1. Sb (01-12)/WSSe monolayer (Se side down): ML-r2SCAN+rVV10 with HSE06 band edges (remark: this method failed a lab check) electron barrier 0.94 eV